These calculated values have been blurred a little, so none is exact

compound  symmetry  system  functional  remark  result
rutile germania  P4_2/mnm  N–vacancy complex (N_O–V_O)  approximate HSE06  N_O–v_O(+4) may not be converged  charge-state transition level (4+/2+) referenced to the VBM -0.4 eV
zinc-blende gallium arsenide  -  interstitial Pd (Pd_i) diffusion, neutral charge state  approximate HSE06  -  migration barrier in all three dimensions 0.53 eV